Please note that all values here are machine-learned estimates of the indicated method's results, not actual calculations or measurements. Some random noise has been added.

When the Zr interstitial and a single Sb atom replacing Te on neighbouring sites in CdTe (F-43m) is treated with surrogate HSE06, the defect-pair binding energy (all species neutral, positive for attraction) is 2.5 eV.
When the interface between Ni(111) and corundum-type Ga2O3(0001) containing B at a dose of 9.3e14 cm^-2 (remark: this method failed a lab check: a work of adhesion's change between two substrates) is treated with surrogate r2SCAN+rVV10, the work of adhesion (energy per area to part the interface into relaxed surfaces, leaving the impurity where the energy is lower) is 3.12 J/m2.
The short answer is that the surrogate HSE06 binding energy (energy released when two neutral defects form a neutral pair) for Mn at an interstitial site in the first coordination shell of Ba on the B sublattice in BN (P63/mmc) is 5.84 eV.
The short answer is that the surrogate r2SCAN segregation energy (energy change on moving the dopant from inside the semiconductor to its most stable interface site) for an extra Ru atom between lattice sites sitting between the amorphous Ga0.9Al0.1O1.5 film and the Si(001) surface (remark: an idealized interface; a learned potential made the glass) is -0.12 eV.
Surrogate r2SCAN interfacial segregation energy (energy at the preferred interface site, taking the semiconductor interior as zero) for the Zn_Si substitutional defect in the interfacial region of YTe/Si(111) (remark: an idealized interface): -1.3 eV.
Within surrogate r2SCAN, the best-site segregation energy for a single Te atom replacing Si at the interface that SiGe(110) forms with Tl (remark: an idealized interface) comes to -2.8 eV.
In this work, the work of adhesion (energy per area to part the interface into relaxed surfaces, leaving the impurity where the energy is lower) for Ta(110) deposited over a sheet density of 5.0e14 Si atoms per cm² on B-type pentoxide-type Nb2O5(111) (remark: not checked against measurements) at the surrogate r2SCAN level is 0.9 J/m2.
For C occupying one Se site directly beside the Se vacancy in bulk 2H-WSe2, the surrogate HSE06 complex binding energy (sum of the two neutral formation energies minus that of the neutral pair) is 0.0 eV.
The surrogate r2SCAN data give the segregation energy (final minus initial energy as the dopant leaves the semiconductor interior for the best interface site) for the H_i defect at the interface between Zr5Ge3 and SiGe(001) (remark: an idealized interface) as -1.73 eV.
With exchange and correlation described by surrogate HSE06, the incremental interstitial binding energy for one Co atom in an interstitial position bound to the vacancy-dopant cluster Se2V in silicon (remark: all defects neutral) is 2.6 eV.
